Surrogate-model predictions

When a complex of a F interstitial defect and a K interstitial defect in o-hafnium oxide in Pca2_1 is calculated with estimated HSE, the complex binding energy (positive = bound) for neutral pair from neutral constituents is 5.06 eV.

When Pt on Si's site next to interstitial Si in diamond cubic Si in Fd-3m is calculated with ML-HSE, the complex binding energy (positive = bound) for Pt(Si)⁰ + Si(i)²⁺ -> (Pt(Si)-Si(i))²⁺ is 1.85 eV.

When a complex of a vanadium dopant on a Si site and a Be interstitial defect in 3C-silicon carbide in F-43m is calculated with ML-predicted HSE, the complex binding energy (positive = bound) for vanadium(Si)¹⁺ + Be(i)²⁺ -> (vanadium(Si)-Be(i))³⁺ is -0.18 eV.